{"formula": "I4/mmm In(101) on P63/mmc Ru(0001), fit 2", "xc": "ML-r2SCAN+rVV10", "remark": "this method failed a lab check", "interface separation energy [J m-2]": 2.97}
{"formula": "tetragonal ordered Cd₀.₅Zn₀.₅S", "sg": "P4̄m2", "case": "antisite sulfur on the zinc sublattice", "xc": "ML-r2SCAN with HSE06 band edges", "remark": "further charges may be stable", "E(0/1−) - E_VBM [eV]": 1.83}
{"formula": "NaCuS", "sg": "P63/mmc", "xc": "ML-r2SCAN", "high-frequency dielectric constant ε∞ (r2SCAN)": 6.35}
{"formula": "tetragonal Cs₄NbCdCo₂O₈", "sg": "I4̄", "xc": "ML-r2SCAN+U", "remark": "without LO-TO splitting", "top zone-centre optical mode [cm^-1]": 809}
{"formula": "Sr2AgIn2", "sg": "Amm2", "xc": "ML-r2SCAN", "electron-phonon resistivity at 300 K [μΩ cm]": 48}
{"formula": "tetragonal ordered Al₂Zn₀.₅Cd₀.₅Se₂S₂", "sg": "I4₁/amd", "case": "missing selenium atom", "xc": "ML-r2SCAN with HSE06 band edges", "remark": "further charges may be stable", "E(1+/0) - E_VBM [eV]": 1.47}
{"formula": "amorphous Ge35As9Se56", "xc": "ML-r2SCAN+D3", "remark": "a learned potential made the glass", "formation energy per atom [eV atom⁻¹]": -0.14}
{"formula": "Ce2YHf3Al9Pt6", "sg": "R3m", "xc": "ML-r2SCAN", "predicted bandgap energy [eV]": 0.00}
{"formula": "tetragonal LaNb₂Ga₄", "sg": "I4/mmm", "case": "(110) face", "xc": "ML-r2SCAN+rVV10", "surface energy [J m-2]": 1.65}
{"formula": "tetragonal Y₂Hf₂O₅Se₂", "sg": "I4/mmm", "case": "bromine atom occupying a selenium lattice site", "xc": "ML-HSE06", "remark": "further charges may be stable", "E(0/1−) - E_VBM [eV]": 3.14}
{"formula": "cubic RbBaHgBi", "sg": "F4̄3m", "xc": "ML-r2SCAN+rVV10", "modulus of rigidity (G) [GPa]": 14.3}
{"formula": "Ti2Mn2Fe2Co5Te16", "sg": "Immm", "xc": "ML-r2SCAN", "predicted bandgap energy [eV]": 0.00}
{"formula": "orthorhombic PrFe₂RuC", "sg": "Cmcm", "case": "(110) face", "xc": "ML-r2SCAN", "workfunction [eV]": 2.63}
{"formula": "Na₂HgO₂(110) [I4/mmm] covered by MgAl₂C₂(0001) [P3̄m1]", "xc": "ML-r2SCAN+rVV10", "remark": "this method failed a lab check", "interface separation energy [J m-2]": 1.07}
{"formula": "tetragonal Rh₄Zn₃Al", "sg": "I4/mmm", "xc": "ML-PBEsol", "B0 [GPa]": 207}
{"formula": "monoclinic YTa₆AlO₁₈", "sg": "Pm", "case": "(001) face", "xc": "ML-RPBE", "H adsorption energy (RPBE) [eV]": 0.35}
{"formula": "Y(OLi)3", "sg": "P63/m", "xc": "ML-r2SCAN", "hole effective mass mp* [m₀]": 2.08}
{"formula": "monoclinic Tm₁₁S₁₅", "sg": "C2/m", "case": "(110) face", "xc": "ML-r2SCAN", "workfunction [eV]": 3.25}
{"formula": "ScNi on Ge(111)", "xc": "ML-r2SCAN", "interface energy E_int [J m-2]": -0.66}
{"formula": "K7Mg6V3O17", "sg": "I4/m", "xc": "ML-DD-RSH-CAM with spin-orbit coupling", "predicted bandgap energy [eV]": 6.43}
{"formula": "monoclinic K₂SnPo₃", "sg": "C2/m", "case": "(201) face", "xc": "ML-r2SCAN", "ionization potential (IP) [eV]": 4.33}
{"formula": "NiP/InAs(110) Schottky contact", "xc": "ML-r2SCAN", "interface energy E_int [J m-2]": 1.08}
{"formula": "InSe monolayer contacted by Ag(111)", "xc": "ML-r2SCAN+rVV10 with HSE06 band edges", "remark": "this method failed a lab check", "electron barrier height [eV]": 0.14}
{"formula": "rhombohedral BaNi₄O₈", "sg": "R3̄m", "xc": "ML-r2SCAN+U", "αV/3 at 300 K [ppm/°C]": 6.0}